Estimates, from a fitted model

# ML-estimated direct gap [electron volts]; ML-estimated thermal conductivity [W m⁻¹ K⁻¹]; ML-estimated formation enthalpy [eV/atom]
Zn3K2O4 = 3.45 3.9 -1.72
Lu4Si3S12 = 3.32 2.1 -1.60
InAgCl4 = 4.27 0.58 -1.11
ordered Al0.5In0.5As = 1.77 8.0 -0.44
Tl3NbO4 = 3.33 1.1 -1.66
Be0.5Ni1.5PdO4 = 2.05 5.6 -1.23
Ge0.6Sn0.4S = 1.45 1.0 -0.45
Na2SiS3 = 4.27 1.6 -1.23
Si4H3I10N3 = 3.78 1.2 -0.54
Zn2MgO4 = 3.69 7.0 -1.95
ordered SnSe0.25Te0.75 (No. 62) = 0.14 1.3 -0.33
CuCsSbSe3 = 1.44 0.52 -0.59
Pr0.96La0.04FeO3 (Pnma) = 2.25 4.8 -2.83
SnAl2Li2S6 = 3.49 1.9 -1.18
Ag3Y3Sr3Sb2Se12 = 1.84 0.58 -1.37
SnGa2S4 = 2.82 1.3 -0.77